Predictions of a model fitted to DFT for materials that may not exist.

We ran ML-r²SCAN with HSE06's shift on amorphous Ba34Ta33Al17Si16 oxynitride with 19% N (remark: a learned potential made the glass; this method failed a lab check) and found that its predicted Tauc gap is 4.2 eV.
When non-crystalline Al33Ge17S50 (at.%) is calculated with ML-r²SCAN with HSE06's shift (remark: a learned potential made the glass; this method failed a lab check), the predicted Tauc gap is 2.1 eV.
We ran ML-r²SCAN with HSE06's shift on amorphous Zr40Mo39Mg21 oxide (remark: a learned potential made the glass; this method failed a lab check) and found that its predicted Tauc gap is 4.1 eV.
When amorphous As21S42Ga37 is calculated with ML-r²SCAN with HSE06's shift (remark: a learned potential made the glass; this method failed a lab check), the predicted Tauc gap is 1.8 eV.